Rough figures, taken from calculations and perturbed at random

{"compound": "m-HfO2", "system": "Sn on Hf's site next to Sn on Hf's site", "method": "approximate HSE06", "binding energy of the neutral pair [eV]": 0.15}